Estimates from a network trained on simulations for possibly hypothetical materials (not first-principles results).

Calculations on Tl2WO6 [Aea2] with ML-DFT-r2SCAN yield a ΔH<sub>f</sub> of -1.4 eV atom⁻¹.